Estimates from a network trained on simulations for real and hypothetical materials (not calculations)

| Formula | Symmetry | Case | Method | Remark | Result |
|---|---|---|---|---|---|
| PdCoBr₄ | I4̄, tetragonal | - | ML-r2SCAN+U+rVV10 | - | hole mass (along c) 3.3 m_e |
| Zn₃Fe₃NbSi₂O₁₄ | P321, trigonal | T = 300 K | ML-r2SCAN+U | - | frequency below which heat is carried (90%) 210 cm-1 |
| Ga2MnO5(OH) | Pnma | - | ML-DFT (r2SCAN) | - | largest atomic moment 2.96 μB |
| Bi₃P₅Pt₂S₅ | Pnnm, orthorhombic | - | ML-DFT (r2SCAN) | - | elastic constant (C12) 23 GPa |
| Na₃Y₁₂InCu₃Te₁₀ | Cmcm, orthorhombic | - | ML-DFT (r2SCAN) | - | reflectance (450 nm) 27.5 % |
| YRuPdSn₂ | I4̄m2, tetragonal | - | ML-DFT (r2SCAN) | - | reflectance (650 nm) 50.1 % |
| Mg₃Se₂Te | Cc, monoclinic | - | ML-DFT (r2SCAN) | - | hole polaron mass 1.41 m_e |
| Na₂Ba₃(GeN₂)₄ | P1̄, triclinic | - | ML-hybrid DFT (HSE06) | - | predicted band gap with spin-orbit coupling 3.13 eV |
| Al₂ZnCdGa₂Te₄Se₄ | C2, monoclinic | - | ML-r2SCAN+rVV10 shifted to the HSE06 gap | - | refractive index at 589 nm 2.94 |
| BaTi₄O₉ | P4/n, tetragonal | - | ML-hybrid DFT (HSE06) | - | birefringence 0.069 |
| Sc₄Cr₃BiRh | I4̄2m, tetragonal | - | ML-DFT (r2SCAN) | - | Debye temperature 322 K |
| PbBeSnS₄ | Ama2, orthorhombic | - | ML-PBEsol+U | - | largest longitudinal e 0.90 C/m² |
| NaSb | P2₁/c, monoclinic | substitutional Se on the Sb site, in the growth limit that most favours this defect | ML-r2SCAN with HSE06 band edges | further charges may be stable | formation energy with Fermi level at valence band top (charge +1) 0.88 eV |
| Nd4Ta2Se11 | P-1 | (010) surface, from the bulk band edges | ML-DFT (r2SCAN) | 4f levels left out | electron affinity 4.69 eV |
| Sr₃Cu₃(AsO₄)₄ | P2₁/c, monoclinic | - | ML-DFT (r2SCAN) | - | distance to the next valence band of its spin 0.001 eV |
| BaCa₂CrN₄ | Pmn2₁, orthorhombic | - | ML-DFT (r2SCAN) | - | size of hydrostatic d 3.44 pC/N |
| AgMn₂InSi | P4/nmm, tetragonal | - | ML-DFT (r2SCAN) | - | elastic constant (C13) 58 GPa |
| Hg₂TeO₅ | Pna2₁, orthorhombic | - | ML-HSE06, on the structure from r2SCAN+U, of the electrons alone, at long wavelengths | - | birefringence 0.116 |
| V6Zn3FePd2Pt4 | I4/mmm | - | ML-DFT (r2SCAN) | - | interband ε2 (3 eV) 17.8 |
| RbAuUSe₂S | C2/m, monoclinic | - | ML-DD-r2SCANH with spin-orbit coupling | - | excess of the least direct gap over the band gap by DD-r2SCANH 0.123 eV |
| FrK₂PdF₅ | P4/mbm, tetragonal | - | ML-DFT (r2SCAN) | - | mean phonon frequency 192 cm-1 |
| KHfSe₃ | P1̄, triclinic | - | ML-r2SCAN+rVV10 and r2SCAN | - | electron polaron binding 44 meV |
| La₇InNi₂Ir₃Rh | P4/m, tetragonal | - | ML-DFT (r2SCAN) | - | interband ε2 (0.75 eV) 40.8 |
| CoNb₄C₂Te₄ | P2/m, monoclinic | - | ML-DFT (r2SCAN) | probably metallic, and in good metals electrons carry most of the heat | minimum lattice thermal conductivity 0.665 W/(m K) |